Estimated by a model fitted to DFT

crystal; method; remark; work per unit area to separate the interface into two free surfaces [J m-2]
P-43m Cu3TaS4(100) on P-4m2 AlGaAs2(001) [zincblende (100)]; estimated r2SCAN+rVV10; -; 1
TiSe2(0001)/KAuO2(011) junction; estimated r2SCAN+rVV10; this method failed a lab check: work of separation; 0.39
CuAl(001)/Cu3Au(100) junction; estimated r2SCAN+rVV10; -; 3.1
PtSi(101)/CaZnF4(001) junction; estimated r2SCAN+rVV10; this method failed a lab check: work of separation; 0.66